Machine-learning estimates, not calculations

R-3m RbLuS2(10-14) on a R-3m Bi2Te3(0001) substrate / ML-estimated r²SCAN+rVV10 / work of separation: 0.32 J/m²
I4/mcm Ta5Si3(101) on an I4/mcm TiSb2(110) substrate / ML-estimated r²SCAN+rVV10 / work of separation: 2.96 J/m²